# Machine-learning estimates for materials that may not exist (not simulated directly)

ML-r²SCAN+rVV10 gives SiTe4Mo4W3Se4S8 (P3m1, #156) a daylight through a 10 nm film of 36 %.
ML-r²SCAN predicts that Zn4PtIr (C2/m, #12) has a daylight through a 10 nm film of 32 %.
ML-r²SCAN gives Nb3Rh2In3 (P-62m) a daylight through a 10 nm film of 19 %.
ML-r²SCAN predicts that Al9Au2Ca3 (Immm, #71) has a daylight through a 10 nm film of 16 %.
ML-r²SCAN predicts that MgRh2Zn3 (P21/m) has a daylight through a 10 nm film of 29 %.
ML-r²SCAN gives Mg6P12Pd3Pt2RhAu6 (I4/m, #87) a daylight through a 10 nm film of 31 %.
ML-r²SCAN predicts that ZrTaCo4 (F-43m) has a daylight through a 10 nm film of 16 %.
ML-r²SCAN predicts that BiSc4PSe2 (P2/m, #10) has a daylight through a 10 nm film of 42 %.
ML-r²SCAN+rVV10 predicts that Y4SrP5 (Immm, #71) has a daylight through a 10 nm film of 53 %.
ML-r²SCAN gives AlPdNiLa (P-3m1, #164) a daylight through a 10 nm film of 31 %.
ML-r²SCAN gives Zr5Sc4 (P6/mmm, #191) a daylight through a 10 nm film of 20 %.
ML-r²SCAN predicts that Zn11NiSr (C2/m, #12) has a daylight through a 10 nm film of 17 %.
ML-r²SCAN gives Nd2Mg4Zn3In7Ga3 (P-3m1) a daylight through a 10 nm film of 13 %.
ML-r²SCAN predicts that Ga3NiCa (Pnma, #62) has a daylight through a 10 nm film of 23 %.
ML-r²SCAN gives MgSbGa3 (I4/mmm, #139) a daylight through a 10 nm film of 10 %.
ML-r²SCAN predicts that Ca8PdAu2 (C2/m) has a daylight through a 10 nm film of 52 %.